Machine-learning estimates, not calculations

crystal, system, theory, remark, trap level E_t − E_v (+2/+1) [eV]
4H-SiC, chlorine-molybdenum pair (ClC–MoSi), ML-DFT-HSE06, shallow levels aren't counted, 2.08